In place of calculations or measurements, all entries below give a machine-learned model's estimate of what the named method would yield. Some random noise has been added.

This section concerns the 1NN complex of Mn occupying one Si site with Au substituting for Ge in SiGe, ordered as zinc blende (the real alloy is random), whose binding energy (drop in energy from two distant neutral defects to one neutral pair) in estimated HSE06 is 0.70 eV.
The pair stabilization energy (energy saved by combining two neutral defects into a neutral complex) that estimated HSE06 assigns to the Sr_Si substitutional defect adjacent to vanadium at a site normally held by Ge in SiGe (F-43m) is 3.3 eV.
System: a complex of a single Zn atom replacing Si and the Ba_Si substitutional defect at nearest-neighbour separation in silicon; functional: estimated HSE06; defect binding energy (pair and separate parts all uncharged, positive means bound): about 1.8 eV.
For the cumulative binding energy for a single C3SeV defect in germanium (remark: all defects neutral), the estimated HSE06 value is 3.11 eV.
The estimated HSE06 pairing energy (isolated neutral defects minus neutral pair, positive if bound) for Ru substituting for Si paired with Re substituting for Si at nearest-neighbour distance in SiGe (F-43m) is 0.3 eV.
Estimated HSE06 puts the defect-defect binding energy for Cd occupying one Ge site in the first coordination shell of C at a site normally held by Si in SiGe (remark: all defects neutral) at 0.9 eV.
For the pair binding strength (energy by which the neutral pair lies below its separate neutral constituents) for SiGe containing substitutional Be on the Ge site and a single C interstitial as nearest neighbours, the estimated HSE06 value is about 2.33 eV.
For the BV cluster in germanium after capturing the Zn interstitial (remark: all defects neutral), we find the estimated HSE06 incremental interstitial binding energy to be 4.4 eV.
The short answer is that the estimated HSE06 binding energy (neutral pair relative to its separate neutral parts, positive if bound) for the nearest-neighbour pair of Fe at a site normally held by Si and one O atom in an interstitial position in SiGe (F-43m) is 0.7 eV.
The estimated HSE06 number for the neutral-pair binding energy (positive when the pair is more stable than its separate neutral parts) of the B_i defect and a single Cu atom replacing Si in adjacent positions in the SiGe, ordered as zinc blende (the real alloy is random) lattice is 2.2 eV.
The value we adopt for the estimated HSE06 binding energy (drop in energy from two distant neutral defects to one neutral pair) of the first-neighbour pair formed by Al at an interstitial site and Cr occupying one Ge site in SiGe, ordered as zinc blende (the real alloy is random) is about 2.9 eV.
This section concerns the nearest-neighbour configuration of Nb substituting for Si and one Cl atom in an interstitial position in silicon, whose defect binding energy (pair and separate parts all uncharged, positive means bound) in estimated HSE06 is 3.2 eV.
If you need the pair binding energy (neutral charge states, negative if unbound) for a pair of adjacent defects in Ge comprising the Al interstitial and Cd substituting for Ge, estimated HSE06 gives 1.4 eV.
